Predictions of a model fitted to DFT:

Within ML-r2SCAN+rVV10 with HSE06 band edges, the Th(100) (Fm-3m)/BaNiO3(11-20) (P63/mmc) interface (remark: this method failed a lab check) is found to have an E_c − E_F at the interface of 0.42 eV.
Within ML-r2SCAN+rVV10 with HSE06 band edges, the La(0001) (P63/mmc)/PbS(100) (Fm-3m) interface (remark: this method failed a lab check) is found to have an E_c − E_F at the interface of -0.03 eV.
the NbP(101) (I41md)/BNbO4(110) (C2/m) interface was studied in ML-r2SCAN+rVV10 with HSE06 band edges (remark: this method failed a lab check), where its E_c − E_F at the interface equals 0.75 eV.
P21/m MoTe2(001) on Fm-3m PbS(100) was studied in ML-r2SCAN+rVV10 with HSE06 band edges (remark: this method failed a lab check), where its E_c − E_F at the interface equals 0.51 eV.
the NbSe2(0001) (P63/mmc)/LaNbO4(22-1) (C2/c) interface was studied in ML-r2SCAN+rVV10 with HSE06 band edges (remark: this method failed a lab check), where its E_c − E_F at the interface equals 3.26 eV.
the Ru2Si(010) (Pnma)/MoSe2(0001) (P63/mmc) interface was studied in ML-r2SCAN+rVV10 with HSE06 band edges (remark: this method failed a lab check), where its E_c − E_F at the interface equals 0.56 eV.
Within ML-r2SCAN+rVV10 with HSE06 band edges, the PtSi(100) (Pnma)/InGaSb2(001) (P-4m2) [zincblende (100)] interface (remark: this method failed a lab check) is found to have an E_c − E_F at the interface of 0.10 eV.
Within ML-r2SCAN+rVV10 with HSE06 band edges, Fm-3m Au(100) on I-42d MgSiP2(100), fit 4 (remark: this method failed a lab check) is found to have an E_c − E_F at the interface of 0.93 eV.